The numbers that follow are not calculations or measurements: all are machine-learned estimates of what the specified method would give. Some random noise has been added.

What does surrogate r2SCAN+rVV10 give for the relaxed adhesion energy (work per area to split the interface, minimized over which surface keeps the impurity) of La(111) in contact with HfC(001) (rock salt structure) across an interface containing 14.0 Ti atoms per square nanometre (remark: this method has passed no lab check, and failed one on pairs that react)? about 2.7 J/m².
Surrogate r2SCAN+rVV10 predicts the relaxed work of separation (cost per unit area of detaching the film, with the impurity on the more favourable face) for the CoAl(110)/Mo-ended Mo3Si(001) (A15 structure) junction incorporating 0.54 ML of F (remark: this method has passed no lab check, and failed one on pairs that react) to be 1.58 J/m².
At the surrogate r2SCAN+rVV10 level, the interfacial work of separation for CuZn(110) on rock salt-type ZrN(001) with 6.4e14 atoms/cm² of S between them (remark: this method has passed no lab check, and failed one on pairs that react) is 1.7 J/m2.
Next is Au(111) on BeO(11-20) (wurtzite structure) with a sheet density of 3.9e14 F atoms per cm² where the two meet (remark: not checked against measurements), where surrogate r2SCAN puts the relaxed separation work at 0.5 J/m2.
We consider Ir(001) bonded to Y2O3(110) (bixbyite structure) with Cr at 0.40 monolayer coverage in between (remark: this method failed a lab check: a work of adhesion's change between two substrates), for which the surrogate r2SCAN+rVV10 relaxed separation work (lower of the values for leaving the impurity on the film or on the substrate) is 2.29 J/m2.
